crystal; symmetry; theory; remark; result
MgTe0.625Se0.375/Al0.75In0.25Sb interface, coherently strained to (001)-oriented InP0.625Sb0.375; -; ML-HSE06 with spin–orbit coupling; this method failed a lab check; hole barrier from the first layer into the second -1.47 eV
MnO4Y; C2/m, monoclinic; ML-r2SCAN+rVV10; -; formation energy -2.55 eV per atom
Pnma GdAlO3 (001) on a Pnnm PtGe2 (010) substrate; -; ML-r2SCAN+rVV10; this method failed a lab check; work of separation 1.28 J/m²
CrMnV6; Pm-3, cubic; ML-r2SCAN; -; shear modulus 69 GPa
PtSn4 on Si(111); -; ML-r2SCAN with HSE06 band edges; this method failed a lab check; electron barrier 0.70 eV
β-Ga2O3 (001) covered by TiIr; -; ML-r2SCAN with HSE06 band edges; this method failed a lab check; electron barrier 0.01 eV
ThZr5Ni2; Amm2; ML-r2SCAN; -; formation energy -0.14 eV per atom
amorphous Al2O3/La2O3-doped In2O3 (5 mol% Al2O3 and 5 mol% La2O3); -; ML-r2SCAN+rVV10; a learned potential made the glass; Young's modulus 107 GPa